Formula & Symmetry & System & Functional & Defect formation enthalpy ΔHf [eV] \\
\hline
orthorhombic CuP & Cmcm & neutral Va_P, P-rich & ML-r2SCAN+rVV10 & 1.02 \\